Surrogate-model predictions

wurtzite AlN (space group P63mc), complex of a substitutional Sc impurity at the Al site and Ni in an interstitial position | ML-HSE06 hybrid DFT (remark: shallow levels aren't counted) | transition level below conduction band (+1/0): 3.06 eV
2H-WSe2 (space group P63/mmc), Ge on W's site next to P on Se's site | surrogate HSE06 hybrid DFT (remark: shallow levels aren't counted) | transition level below conduction band (-2/-3): 0.13 eV
corundum (Al2O3), complex of a substitutional Cl impurity at the O site and Ni in an interstitial position | ML-estimated HSE06 hybrid DFT (remark: shallow levels aren't counted) | transition level below conduction band (+1/0): 1.02 eV
cubic BAs (space group F-43m), I on As's site next to interstitial B | surrogate HSE06 hybrid DFT (remark: shallow levels aren't counted) | transition level below conduction band (+1/-1): 0.11 eV